These calculated values have been blurred a little, so none is exact

{"compound": "monoclinic HfO2", "space_group": "P2_1/c", "system": "palladium interstitial migration, monoclinic, doubly positive", "method": "approximate r2SCAN", "migration barrier within the (1 0 0) plane [eV]": 3.28}
{"compound": "4H-SiC", "system": "vanadium substituting for silicon next to germanium substituting for silicon", "method": "approximate HSE06", "trap level Et − Ev (0/+) [eV]": 1.55}
{"compound": "monoclinic ZrO2", "space_group": "P2_1/c", "system": "hafnium-gallium pair (Hf(Zr)–Ga(Zr))", "method": "approximate HSE06", "remark": "the host may rearrange around Ga_Zr–Hf_Zr(+1)", "trap level Et − Ev (0/+) [eV]": 0.38}
{"compound": "Si", "system": "gallium-aluminum pair (Ga(Si)–Al(Si))", "method": "approximate HSE06", "E_bind for (Al(Si)-Ga(Si))^{×} formed from Al(Si)′ + Ga(Si)′ + 2 h⁺ (energy cost of separating the pair) [eV]": 0.65}
{"compound": "AlN", "system": "oxygen-calcium pair (O(N)–Ca(Al))", "method": "approximate HSE06", "E_bind for (Ca(Al)-O(N))^{×} formed from Ca(Al)′ + O(N)^{•} (energy cost of separating the pair) [eV]": 1.99}
{"compound": "monoclinic HfZrO4", "space_group": "Pc", "system": "yttrium-scandium pair (Y(Zr)–Sc(Hf)), an ordered alloy", "method": "approximate HSE06", "remark": "the host may rearrange around Sc_Hf–Y_Zr(+1); the host may rearrange around Sc_Hf(+1)", "E_bind for (Sc(Hf)-Y(Zr))^{•} formed from Sc(Hf)^{•} + Y(Zr)^{×} (energy cost of separating the pair) [eV]": 0.75}
{"compound": "low quartz (SiO2)", "system": "carbon-boron pair (C(O)–B(Si))", "method": "approximate HSE06", "remark": "B_Si–C_O(+3) may not be converged; the host may rearrange around B_Si–C_O(+3)", "trap level Et − Ev (+/3+) [eV]": 1.45}
{"compound": "theta-Al2O3", "space_group": "C2/m", "system": "Mg on Al's site next to a vacancy of O", "method": "approximate HSE06", "E_bind for (Mg(Al)-V(O))^{•} formed from Mg(Al)′ + V(O)^{••} (energy cost of separating the pair) [eV]": 1.3}